Provenance: each value below was estimated by a machine-learned model emulating the named method, and none was calculated or measured. Some random noise has been added.

ML-predicted r2SCAN predicts the segregation energy (energy change on moving the dopant from inside the semiconductor to its most stable interface site) for Cr on Si(111) with one H atom in an interstitial position at the interface (remark: an idealized interface) to be -1.14 eV.
Within the ML-predicted r2SCAN approximation, the interface segregation energy for the Hf interstitial in the interfacial region of RhSi/SiGe(110) (remark: an idealized interface) takes the value -3.4 eV.
When RuAl(110)/bixbyite-type In2O3(110) with a sheet density of 6.9e14 N atoms per cm² between film and substrate (remark: not checked against measurements) is treated with ML-predicted r2SCAN, the film-substrate work of separation (including relaxation, with the impurity remaining on the surface where it is more stable) is 1.60 J/m².
The table lists the ML-predicted HSE06 neutral-pair binding energy (positive when the pair is more stable than its separate neutral parts) for the 1NN complex of Cd occupying one Ge site with In on the Ge sublattice in Ge as 0.8 eV.
The ML-predicted HSE06 data give the neutral-pair binding energy for an extra B atom between lattice sites taken up by the V_Zn defect in ZnO (P63mc) as 6.7 eV.
The ML-predicted HSE06 value of the cluster binding energy (isolated neutral vacancy and dopants minus the neutral cluster) for a dopant-vacancy complex of composition N2Ge2V in Si is 5.4 eV.
For silicon containing one Mn atom in an interstitial position and Cr substituting for Si as nearest neighbours, the binding energy (separated minus paired, all defects neutral) at the ML-predicted HSE06 level of theory is 2.4 eV.
Method: ML-predicted r2SCAN+rVV10; property: relaxed work of separation (impurity left on the energetically preferred surface); structure: NiSi(011) (MnP structure) covered first with N at a coverage of 1/2 ML and then with Cu(001) (remark: this method has passed no lab check, and failed one on pairs that react); value: 2.2 J/m².
If you need the binding energy for Br substituting for Si immediately neighbouring a single Ta atom replacing Ge in SiGe (remark: all defects neutral), ML-predicted HSE06 gives 1.6 eV.
Going by ML-predicted HSE06, the neutral binding energy (referenced to the two isolated neutral defects, positive if pairing is favoured) for a complex of N at an interstitial site and substitutional Sn on the Mg site at nearest-neighbour separation in rock-salt MgO should be 4.9 eV.
System: a pair of adjacent defects in SiC (P63mc) comprising F at a site normally held by C and a single Na atom replacing Si; functional: ML-predicted HSE06; neutral-pair binding energy: about 5.7 eV.
